Neither calculated nor measured, every value below is a machine-learned model's estimate of what the named method would find. Some random noise has been added.

With exchange and correlation described by estimated HSE06, the binding energy (positive if they attract) (between neutral defects) for Bi on O's site next to P on O's site in monoclinic ZrO2 (P21/c) is about 1.4 eV.
For the Te$_{O}$-Cl$_{O}$ complex in θ-Al$_2$O$_3$, the binding energy E$_b$ for neutral pair from neutral constituents (positive means attraction) expected from estimated HSE06 is -1.0 eV.
The estimated HSE06 functional places the binding energy (positive if they attract) (between neutral defects) for interstitial Nb next to interstitial Ti in alpha-quartz GeO2 (P3121) at 0.39 eV.
This section concerns the V_O–Au_i complex in bixbyite In2O3, whose binding energy E_b for neutral defects (positive = bound) in estimated HSE06 is 3.0 eV.
Here the binding energy (separated minus paired, all defects neutral) for Na occupying one Mo site immediately neighbouring a single Br atom replacing Se in MoSe2 monolayer is given by estimated HSE06 as 2.1 eV.
For a system consisting of a Sb–H defect pair (Sb_Zn–H_S) in zinc-blende ZnS, the estimated HSE06 binding energy (positive if they attract) (between neutral defects) is 3.3 eV.
Within estimated HSE06, the binding energy Eb for neutral defects (> 0 is attractive) for a Cl atom occupying an O lattice site adjacent to an interstitial Pt atom (Cl_O–Pt_i) in α-tin(II) oxide comes to 0.54 eV.
Property: binding energy for neutral defects (energy cost of separating the pair); system: a vacancy of Zn next to C on Zn's site in wurtzite ZnO (P63mc); estimated HSE06 value: about 3.7 eV.
[estimated HSE06] The pairing energy (neutral defects, isolated defects minus complex) for a complex of the Sc vacancy and the Cl interstitial (V_{Sc}–Cl_{i}) in C-type scandium(III) oxide is 4.36 eV.
The binding energy (cost of moving the two defects far apart, all species neutral) that estimated HSE06 assigns to Te occupying one Se site and an added Al atom on top of the layer in adjacent positions in the MoSe2 monolayer lattice is about 0.5 eV.
